Estimated by a model fitted to DFT

crystal, space group, system, method, result
monoclinic ZrO2, P21/c, Cl on O's site next to Se on O's site, estimated HSE06, binding energy Eb (energy cost of separating the pair) for Cl_O⁰ + Se_O⁰ -> (Cl_O-Se_O)⁰ 0.41 eV
HfZrO4, Pc, "B on Hf's site next to interstitial H, an ordered alloy", ML-predicted HSE06, binding energy Eb (energy cost of separating the pair) for neutral pair from neutral constituents 5.42 eV
diamond-cubic Ge, #227, complex formed by a substitutional As atom and a substitutional Ti atom (As_Ge–Ti_Ge), ML-estimated HSE06, binding energy Eb (energy cost of separating the pair) for neutral pair from neutral constituents 0.22 eV
cubic In₂O₃, -, complex formed by Zn on the In site and Cl in an interstitial position (Zn_In–Clᵢ), ML-predicted HSE06, binding energy Eb (energy cost of separating the pair) for neutral pair from neutral constituents 2.73 eV
ferroelectric orthorhombic HfO₂, -, complex formed by Mg on the Hf site and Sn on the Hf site (Mg_Hf–Sn_Hf), estimated HSE06, binding energy Eb (energy cost of separating the pair) for Mg_Hf⁻² + Sn_Hf⁰ -> (Mg_Hf-Sn_Hf)⁻² 0.12 eV
diamond cubic Si, -, complex formed by Co in an interstitial position and Ni in an interstitial position (Coᵢ–Niᵢ), ML-estimated HSE06, binding energy Eb (energy cost of separating the pair) for neutral pair from neutral constituents 0.18 eV
alpha-Al₂O₃, -, complex formed by Cl on the O site and C in an interstitial position (Cl_O–Cᵢ), surrogate HSE06, binding energy Eb (energy cost of separating the pair) for Cl_O⁺¹ + Cᵢ⁺¹ -> (Cl_O-Cᵢ)⁺² -0.21 eV
zinc-blende InP, #216, complex formed by Cr in an interstitial position and Fe in an interstitial position (Crᵢ–Feᵢ), ML-estimated HSE06, binding energy Eb (energy cost of separating the pair) for Crᵢ⁺¹ + Feᵢ⁺¹ -> (Crᵢ-Feᵢ)⁺² 0.18 eV
cubic BN, -, complex formed by a missing N atom and Li in an interstitial position (v_N–Liᵢ), surrogate HSE06, binding energy Eb (energy cost of separating the pair) for Fermi level at the valence band maximum -0.79 eV
monoclinic Ga₂O₃, -, complex formed by La on the Ga site and a native O interstitial (La_Ga–Oᵢ), estimated HSE06, binding energy Eb (energy cost of separating the pair) for La_Ga⁰ + Oᵢ⁺¹ -> (La_Ga-Oᵢ)⁺¹ 0.47 eV
4H-SiC, #186, complex formed by Co in an interstitial position and H in an interstitial position (Coᵢ–Hᵢ), surrogate HSE06, binding energy Eb (energy cost of separating the pair) for Coᵢ⁺¹ + Hᵢ⁻¹ -> (Coᵢ-Hᵢ)⁰ 1.24 eV
α-quartz SiO₂, #154, complex formed by Cu on the Si site and F in an interstitial position (Cu_Si–Fᵢ), ML-estimated HSE06, binding energy Eb (energy cost of separating the pair) for Cu_Si⁻¹ + Fᵢ⁻¹ -> (Cu_Si-Fᵢ)⁻² 0.31 eV
hexagonal GaN, -, complex formed by C on the Ga site and F on the N site (C_Ga–F_N), surrogate HSE06, binding energy Eb (energy cost of separating the pair) for Fermi level at the conduction band minimum 2.12 eV
2H-AlN, -, complex formed by B on the Al site and K in an interstitial position (B_Al–Kᵢ), ML-HSE06, binding energy Eb (energy cost of separating the pair) for B_Al⁺¹ + Kᵢ⁺¹ -> (B_Al-Kᵢ)⁺² 0.18 eV
Ga1 In1 O4 Zn1, #10, "complex formed by Ta on the In site and K in an interstitial position (Ta_In–Kᵢ), an ordered alloy", ML-predicted HSE06, binding energy Eb (energy cost of separating the pair) for Ta_In⁺² + Kᵢ⁺¹ -> (Ta_In-Kᵢ)⁺³ -0.57 eV
2H-WSe2, P63/mmc, Mg on W's site next to interstitial Cu, ML-estimated HSE06, binding energy Eb (energy cost of separating the pair) for Mg_W⁻¹ + Cuᵢ⁺¹ -> (Mg_W-Cuᵢ)⁰ 0.82 eV